These calculated values have been blurred a little, so none is exact

Compound & Space group & System & Method & Remark & Result \\
\hline
α-quartz germanium dioxide & - & lanthanum diffusing interstitially, q=+3 & approximate HSE06 & - & barrier to migration in the [0 0 1] direction 0.96 eV \\
rhombohedral lanthanum aluminate & - & complex of a nitrogen-on-oxygen substitution and a hydrogen interstitial & approximate HSE06 & the host may rearrange around N_O–H_i(+2) & (+2/0) CTL above the VBM 0.96 eV \\
monoclinic zirconia & - & hydrogen diffusing interstitially, q=-1 & approximate HSE06 & - & migration barrier in the (1 0 0) plane 1.52 eV \\
magnesium oxide & Fm$\bar{3}$m & complex of a titanium-on-magnesium substitution and a hydrogen interstitial & approximate HSE06 & - & complex binding energy ((Ti$_{\mathrm{Mg}}$–H$_{\mathrm{i}}$)[+3] from Ti$_{\mathrm{Mg}}$[+2] + H$_{\mathrm{i}}$[+1], energy released on pairing) -0.9 eV \\
wurtzite gallium nitride & - & complex of a lithium-on-gallium substitution and a magnesium-on-gallium substitution & approximate HSE06 & - & complex binding energy ((Li$_{\mathrm{Ga}}$–Mg$_{\mathrm{Ga}}$)[-2] from Li$_{\mathrm{Ga}}$[-1] + Mg$_{\mathrm{Ga}}$[-1], energy released on pairing) -0.06 eV \\
alpha-quartz silica & - & copper interstitial & approximate HSE06 & - & (+2/+1) CTL above the VBM 1.51 eV \\
2H-molybdenum disulfide & P6$_3$/mmc & complex of a niobium-on-molybdenum substitution and a missing sulfur atom & approximate HSE06 & - & (0/-1) CTL above the VBM 0.48 eV \\
bcc niobium & - & migration of the Ge$_{\mathrm{Nb}}$–v$_{\mathrm{Nb}}$ pair & approximate r2SCAN & - & three-dimensional migration energy 0.82 eV \\
zinc-blende indium phosphide & - & ruthenium diffusing interstitially, q=0, unpaired electrons: 2 & approximate r2SCAN & - & three-dimensional migration energy 0.38 eV \\
w-aluminum nitride & - & complex of a germanium-on-aluminum substitution and an yttrium-on-aluminum substitution & approximate HSE06 & - & complex binding energy (neutral pair from neutral constituents, energy released on pairing) 0.16 eV \\
silicon-I & - & complex of substitutional gallium and an iron interstitial & approximate HSE06 & at or just beyond a band edge in HSE06 & (0/-1) CTL above the VBM 1.09 eV \\
β-Si3N4 & P63/m & C on Si's site next to a vacancy of Si & approximate HSE06 & C_Si–v_Si(+2) can rearrange into a lower defect; the host may rearrange around C_Si–v_Si(+2); C_Si–v_Si(+1) can rearrange into a lower defect; the host may rearrange around C_Si–v_Si(+1); C_Si–v_Si can rearrange into a lower defect & (+2/+1) CTL above the VBM 0.3 eV \\
polar orthorhombic hafnium oxide & Pca2$_1$ & complex of a titanium-on-hafnium substitution and a missing oxygen atom & approximate HSE06 & - & complex binding energy ((Ti$_{\mathrm{Hf}}$–v$_{\mathrm{O}}$)[+1] from Ti$_{\mathrm{Hf}}$[-1] + v$_{\mathrm{O}}$[+2], energy released on pairing) 0.64 eV \\
4H-silicon carbide & P6$_3$mc & complex of a nitrogen-on-carbon substitution and an oxygen interstitial & approximate HSE06 & - & complex binding energy ((N$_{\mathrm{C}}$–O$_{\mathrm{i}}$)[-1] from N$_{\mathrm{C}}$[+1] + O$_{\mathrm{i}}$[-2], energy released on pairing) 1.67 eV \\
rhombohedral lithium tantalate & - & iron diffusing interstitially, q=+3, unpaired electrons: 5 & approximate HSE06 & If the spin changes on the way, to 3 unpaired electrons, the barrier in r2SCAN could be as low as 2.51 eV & three-dimensional migration energy 2.16 eV \\
zinc-blende ZnSe & - & gold diffusing interstitially, q=+1 & approximate r2SCAN & - & three-dimensional migration energy 0.45 eV \\